To the reader: each result here is what a machine-learned model estimates the named functional would give, not a calculation or measurement. Some random noise has been added.

The table lists the ML-r2SCAN+rVV10 relaxed film-substrate work of separation for the interface between Sn(100) and ζ-Fe2N-type W2C(111) containing B at 8.2 atoms per nm² (remark: this method has passed no lab check, and failed one on pairs that react) as 1.5 J/m².
The ML-r2SCAN result for the interfacial segregation energy of a substitutional Ga atom at the interface of amorphous Al0.6Hf0.4O1.7 on SiGe(001) (remark: an idealized interface; a learned potential made the glass) is 0.33 eV.
Using ML-HSE06, we find that the defect-defect binding energy for Bi at a site normally held by O directly beside the O monovacancy in fluorite CeO2 (remark: all defects neutral) is 2.2 eV.
For the binding energy of the added interstitial for the Sc interstitial attached to a monovacancy with one Ge substituted in its first shell in silicon (remark: all defects neutral), the ML-HSE06 value is 3.5 eV.
ML-r2SCAN+rVV10 relaxed separation energy per unit area for Al-ended γ-LiAlO2-type LiAlO2(101) covered first with S at 0.15 monolayer coverage and then with Pd(111) (remark: this method failed a lab check: a work of adhesion's change between two substrates): 1.1 J/m².
Note that the ML-r2SCAN interfacial segregation energy for P occupying one Ge site placed at the GdSi-on-Ge(001) interface (remark: an idealized interface) is -2.9 eV.
The table lists the ML-HSE06 incremental interstitial binding energy for the defect in Si made by adding Ta at an interstitial site to the Mg3V cluster (remark: all defects neutral) as 2.4 eV.
Question: For a complex of the Hf_Si substitutional defect and one Cr atom in place of a host Si atom at nearest-neighbour separation in silicon (remark: all defects neutral), what is the defect-pair binding energy in ML-HSE06? Answer: about 1.8 eV.
The interface segregation energy that ML-r2SCAN assigns to one Ta atom in an interstitial position at the interface of Si(111) with an overlayer of La (remark: an idealized interface) is -1.0 eV.
Property: minimum segregation energy (interface minus semiconductor interior, at the most favourable site); system: the Y2Au/SiGe(110) interface with the N_Si substitutional defect (remark: an idealized interface); ML-r2SCAN value: -4.8 eV.
Checked the ML-r2SCAN+rVV10 work of separation after relaxation for tetragonal zirconia-type ZrO2(101) covered first with 2.9 atoms/nm² of B and then with Ag(001) (remark: this method failed a lab check: a work of adhesion's change between two substrates) and got 0.90 J/m2.
